Machine-learning estimates for possibly hypothetical materials (not calculations).

Cl1 Co1 O1 (space group P4/nmm) by ML-r2SCAN -> direction-averaged phonon thermal conductivity of the isotopically pure crystal at 300 K from the Boltzmann transport equation with r2SCAN 14.4 W/(m K)
Ga1 In4 Mg3 Sb7 (space group Imm2) by ML-r2SCAN -> direction-averaged phonon thermal conductivity of the isotopically pure crystal at 300 K from the Boltzmann transport equation with r2SCAN 8.0 W/(m K)
In2 P4 Sr3 (space group Pnna) by ML-r2SCAN -> direction-averaged phonon thermal conductivity of the isotopically pure crystal at 300 K from the Boltzmann transport equation with r2SCAN 2.08 W/(m K)
Al1 Ga3 In2 O9 (space group P6_3cm), temperature: 300 by ML-r2SCAN -> direction-averaged phonon thermal conductivity of the isotopically pure crystal at 300 K from the Boltzmann transport equation with r2SCAN 13.0 W/(m K)
ordered KSn0.25Si1.75As3 (space group C2/c), temperature: 300 by ML-r2SCAN -> direction-averaged phonon thermal conductivity of the isotopically pure crystal at 300 K from the Boltzmann transport equation with r2SCAN 0.81 W/(m K)
Li2CeN2 (space group P-3m1), at 300 K by ML-r2SCAN -> lattice thermal conductivity κl in the absence of isotopic disorder 8.1 W/(m K)
Li3Cr2HgO8 (space group P-1), at 300 K by ML-r2SCAN+rVV10 -> lattice thermal conductivity κl in the absence of isotopic disorder 1.45 W/(m K)
ordered Na0.5Li0.5VCu2S4 (space group P-1), 300 K by ML-r2SCAN -> lattice thermal conductivity κl in the absence of isotopic disorder 1.10 W/(m K)
Ga1 Mg2 Se1 Te4 Zn2 (space group C2), 300 K by ML-r2SCAN+rVV10 -> lattice thermal conductivity κl in the absence of isotopic disorder 6.2 W/(m K)
NaCoPtO4 (space group Pmmn), at 300 K by ML-r2SCAN -> lattice thermal conductivity κl in the absence of isotopic disorder 28.5 W/(m K)
Ba2 Cd2 Rb2 Sr2 Te7 (space group R3m), 300 K by ML-r2SCAN+rVV10 -> lattice thermal conductivity κl in the absence of isotopic disorder 1.11 W/(m K)
BiGa3O6 (space group P63/mmc) by ML-r2SCAN -> direction-averaged phonon thermal conductivity of the isotopically pure crystal at 300 K from the Boltzmann transport equation with r2SCAN 4.4 W/(m K)
O8 Pt3 Sn1 (space group P1), temperature: 300 by ML-r2SCAN -> direction-averaged phonon thermal conductivity of the isotopically pure crystal at 300 K from the Boltzmann transport equation with r2SCAN 43 W/(m K)
Nb2O5 (diniobium pentoxide) (space group P2_12_12_1), 300 K by ML-r2SCAN -> lattice thermal conductivity κl in the absence of isotopic disorder 2.89 W/(m K)
LuBO3 (lutetium orthoborate) (space group R-3c), temperature: 300 by ML-r2SCAN -> direction-averaged phonon thermal conductivity of the isotopically pure crystal at 300 K from the Boltzmann transport equation with r2SCAN 9.3 W/(m K)
Ho6OsO12 (space group R-3), at 300 K by ML-r2SCAN -> lattice thermal conductivity κl in the absence of isotopic disorder 3.6 W/(m K)
ordered Al3Se3Br0.5Cl0.5 (space group Pnma), 300 K by ML-r2SCAN+rVV10 -> lattice thermal conductivity κl in the absence of isotopic disorder 3.3 W/(m K)
Ag2 Se4 Si1 Zn1 (space group I-4), 300 K by ML-r2SCAN+rVV10 -> lattice thermal conductivity κl in the absence of isotopic disorder 0.50 W/(m K)
Ba1 S6 Sb2 Sn1 (space group Pmn2_1), 300 K by ML-r2SCAN -> lattice thermal conductivity κl in the absence of isotopic disorder 0.87 W/(m K)
KZnBr3·2H2O (space group P2_1/c), 300 K by ML-r2SCAN -> lattice thermal conductivity κl in the absence of isotopic disorder 0.55 W/(m K)
At2 Eu1 (space group P-3m1) by ML-r2SCAN+rVV10 -> direction-averaged phonon thermal conductivity of the isotopically pure crystal at 300 K from the Boltzmann transport equation with r2SCAN 1.24 W/(m K)
ordered Ba1.5Ca0.5Sn (space group Ibam), 300 K by ML-r2SCAN -> lattice thermal conductivity κl in the absence of isotopic disorder 0.91 W/(m K)
Cs1 Ga1 In1 Sr1 Te4 (space group I-4) by ML-r2SCAN -> direction-averaged phonon thermal conductivity of the isotopically pure crystal at 300 K from the Boltzmann transport equation with r2SCAN 0.38 W/(m K)
Br2 Ca3 Si1 (space group Immm) by ML-r2SCAN -> direction-averaged phonon thermal conductivity of the isotopically pure crystal at 300 K from the Boltzmann transport equation with r2SCAN 1.99 W/(m K)